Surrogate-model predictions

[ML-estimated r2SCAN+rVV10] Fe3C (010) (Pnma)/Al2O3 (01-12) (R-3c) stack (remark: this method failed a lab check: work of separation): work per unit area to separate the interface into two free surfaces = 2.6 J/m^2
[ML-estimated r2SCAN+rVV10] Cu2MgSiS4 (010) (Pmn21)/SrS2 (100) (I4/mcm) stack: work per unit area to separate the interface into two free surfaces = 0.9 J/m^2